Calculated results with some random noise added

approximate DFT-HSE06 run on GaN, As-Mn pair (As_N–Mn_Ga) finished: E_b for neutral defects (positive means attraction) = 0.89 eV
approximate DFT-HSE06 run on Si, Au-Mn pair (Au_Si–Mn_i) finished: E_b for Au_Si (q = -1) + Mn_i (q = 0) ⇌ (Au_Si-Mn_i) (q = -1) (positive means attraction) = 1.79 eV